Machine-learning estimates, not calculations

Calculations on NiTe2(0001) on top of LaPb3(111) with ML-predicted r2SCAN+rVV10 yield a work of separation of 1 J/m². Calculations on Sr-terminated SrSnO3(010) with a Zr(0001) overlayer with ML-predicted r2SCAN+rVV10 (remark: this method failed a lab check: a work of adhesion's change between two substrates) yield a work of separation of 1.9 J/m². With ML-predicted r2SCAN+rVV10, we obtain for Pm-3m VIr3(110) on P-3m1 MgCl2(0001) (remark: this method failed a lab check: work of separation) a work of separation of 0.4 J/m². With ML-predicted r2SCAN+rVV10, we obtain for MnPd(110) on top of TiGe2(010) a work of separation of 2.6 J/m². With ML-predicted r2SCAN+rVV10, we obtain for I4/mmm In(101) on Pnma NiSi(001) a work of separation of 1.7 J/m². With ML-predicted r2SCAN+rVV10, we obtain for GaAsO4(0001) on top of AlPO4(0001) a work of separation of 2.3 J/m². With ML-predicted r2SCAN+rVV10, we obtain for Cu(110) on top of Ca2AsI(0001) (remark: this method failed a lab check: work of separation) a work of separation of 0.4 J/m². Calculations on PtSn(10-10) on top of Zr2InN(0001) with ML-predicted r2SCAN+rVV10 yield a work of separation of 3.3 J/m². Calculations on ZrTe(10-10) on top of TbN(100) with ML-predicted r2SCAN+rVV10 (remark: this method failed a lab check: work of separation) yield a work of separation of 0.6 J/m². With ML-predicted r2SCAN+rVV10, we obtain for Ba3SnO(100) on top of Cu2ZnGeS4(001) (remark: this method failed a lab check: work of separation) a work of separation of 2.2 J/m². With ML-predicted r2SCAN+rVV10, we obtain for SrHCl(001) on top of La2O2Se(01-11) a work of separation of 0.5 J/m². With ML-predicted r2SCAN+rVV10, we obtain for Cc Cu2GeSe3(010) on Pa-3 SrN2O6(110) a work of separation of 0.2 J/m².